Predictions of a model fitted to DFT for real and hypothetical materials (not first-principles results):

formula; symmetry; functional; result
Na2RhGaS4; I-4; ML-r2SCAN+rVV10; electron effective mass along [001] 1.88 m0
Li2ZnGa2Se5; #36; ML-HSE06; estimated smallest valence-to-conduction band separation at the same k-point 2.50 eV
Bi6SeO12; #148; ML-r2SCAN shifted to the HSE06 gap; Abbe number 13.5
Cr2HfAg3; P4/mmm; ML-r2SCAN; N(EF) including spin-orbit coupling 0.419 per eV per atom